Machine-learning estimates, not calculations

{"compound": "GaN", "space_group": "P63mc", "system": "Ti atom at an interstitial site, q = +4, wurtzite", "method": "ML-r2SCAN", "migration barrier [eV]": 1.73}
{"compound": "baddeleyite (ZrO2)", "system": "substitutional Ga on the O site in the first coordination shell of the N-on-O substitution", "method": "estimated HSE06", "binding energy for all-neutral constituents [eV]": 2.93}
{"compound": "4H-SiC", "space_group": "P63mc", "system": "nearest-neighbour configuration of a vacant Si site and the Ga_C substitutional defect", "method": "estimated HSE06", "binding energy for all-neutral constituents [eV]": 3.53}
{"compound": "rock-salt MgO", "system": "germanium on the magnesium site next to sulfur substituting for oxygen", "method": "ML-predicted HSE06", "energy gain upon Ge_Mg(-2) + S_O(0) → Ge_Mg–S_O(-2) [eV]": 0.93}
{"compound": "monoclinic HfO2", "system": "As in place of one Hf atom next to a missing O atom", "method": "estimated HSE06", "binding energy with the Fermi level at the host's own trapped hole's level [eV]": 0.3}
{"compound": "ZnO", "system": "Co_i carrying total charge +3, wurtzite", "method": "ML-r2SCAN", "migration barrier [eV]": 1.23}
{"compound": "sapphire (Al2O3)", "system": "one N atom in place of a host O atom with Fe substituting for Al as its nearest neighbour", "method": "ML-estimated HSE06", "binding energy (positive if they attract) (Fe_Al(0) + N_O(-1) → Fe_Al–N_O(-1)) [eV]": 0.48}
{"compound": "Si", "space_group": "Fd-3m", "system": "Mn interstitial carrying total charge -1, diamond-cubic", "method": "ML-r2SCAN", "long-range migration barrier [eV]": 0.63}
{"compound": "Ga2O3", "space_group": "C2/m", "system": "Lu_Ga–V_Ga pair in charge state -3, β-phase", "method": "ML-predicted r2SCAN", "migration barrier [eV]": 2.13}
{"compound": "α-quartz SiO2", "system": "P_O substitutional defect as a nearest neighbour of Te substituting for O", "method": "surrogate HSE06", "binding energy (attraction positive) for P_O(-1) + Te_O(0) → P_O–Te_O(-1) [eV]": 0.9}
{"compound": "bixbyite In₂O₃", "system": "complex of an As dopant on an O site and a vanadium interstitial defect", "method": "ML-predicted HSE06", "remark": "shallow levels aren't counted", "double donor level (+2/+1) above Ev [eV]": 2.45}
{"compound": "zinc-blende CdTe", "system": "Br_Te substitutional defect in the first coordination shell of the Cl-on-Te substitution", "method": "ML-estimated HSE06", "binding energy (positive if they attract) (Br_Te(+1) + Cl_Te(+1) + 2 e⁻ → Br_Te–Cl_Te(0)) [eV]": 0.1}
{"compound": "rutile (TiO2)", "system": "Be_Ti substitution paired with a F_O substitution", "method": "ML-predicted HSE06", "remark": "shallow levels aren't counted", "+1/-1 ionization level above the VBM [eV]": 0.66}
{"compound": "Hf0.5Zr0.5O2 in hafnia's polar orthorhombic form, with Hf and Zr in alternate (001) planes", "system": "missing O atom beside Fe replacing a Hf atom", "method": "ML-estimated HSE06", "energy lowering upon pairing, Fe_Hf(-2) + v_O(+2) → Fe_Hf–v_O(0) [eV]": 1.62}
{"compound": "zinc-blende BN", "system": "gallium atom occupying a boron lattice site adjacent to an interstitial vanadium atom", "method": "surrogate HSE06", "binding energy (Ga_B^× + vanadium_i′ ⇌ (Ga_B-vanadium_i)′, positive if bound) [eV]": 1.58}
{"compound": "crystalline InGaZnO4, with Ga and Zn ordered in rows", "system": "nearest-neighbour pair of one Ti atom in place of a host Zn atom and substitutional F on the O site", "method": "estimated HSE06", "reaction energy gain for F_O(+1) + Ti_Zn(+2) → F_O–Ti_Zn(+3) [eV]": -0.77}